ML estimates for real and hypothetical materials.

CaNiPtGe₂ (space group I4̄m2, No. 119); ML-r2SCAN meta-GGA; Drude plasma energy ħΩ_p 5.0 eV
monolayer α-In₂Se₃ (octahedral In down) in contact with Sb(0001); ML-r2SCAN+rVV10; energy per unit area to separate the interface into unrelaxed slabs 0.3 J/m^2
BaPd₂InGe (space group P4/nmm, No. 129); ML-r2SCAN meta-GGA; bulk modulus B 75 GPa
Mg₃Cd₂Hg₉Se₁₄(011) slab (space group P2₁/c, No. 14); ML-r2SCAN+rVV10; surface energy per unit area 0.4 J/m^2